Estimated by a model fitted to DFT

{"compound": "monoclinic HfO2", "space_group": "P21/c", "system": "Mn interstitial and As at a site normally held by Hf side by side", "method": "ML-estimated HSE06", "fixed-charge binding energy (q = +5) [eV]": -0.24}